Machine-learning estimates, not calculations

wurtzite ZnO, interstitial C atom with Be substituting for Zn as its nearest neighbour by estimated HSE06 (remark: shallow levels aren't counted) => +2/+1 level below the conduction band minimum 1.16 eV
molybdenite (MoS2) (space group P63/mmc), one Al atom in place of a host Mo atom and interstitial H side by side by ML-HSE06 (remark: shallow levels aren't counted) => energy of the 0/-1 transition below the conduction band bottom 1.41 eV
bulk 2H-WSe2, Si-on-W substitution adjacent to the Cu_W substitutional defect by ML-estimated HSE06 (remark: shallow levels aren't counted) => ε(0/-1) measured down from the conduction band edge 1.12 eV
diamond cubic Si (space group Fd-3m), nearest-neighbour pair of the V_Si defect and the Na interstitial by surrogate HSE06 (remark: shallow levels aren't counted) => charge transition level (-1/-2) below the conduction band minimum 0.14 eV
germanium, Cl_Ge-N_i complex by surrogate HSE06 (remark: shallow levels aren't counted) => +2/+1 level below the conduction band minimum 0.46 eV
HfZrO4 (space group Pc), Ta_Hf substitutional defect and the Hf_Zr substitutional defect on neighbouring sites, an ordered alloy by ML-estimated HSE06 (remark: shallow levels aren't counted) => +1/0 thermodynamic level below the CBM 0.99 eV
wurtzite AlN (space group P63mc), La_Al-Li_Al pair by surrogate HSE06 (remark: shallow levels aren't counted) => CBM-referenced depth of ε(-1/-2) 3.51 eV
bixbyite Sc2O3, Mg_Sc-Se_O complex by ML-predicted HSE06 (remark: shallow levels aren't counted) => transition level below conduction band (+3/+1) 4.55 eV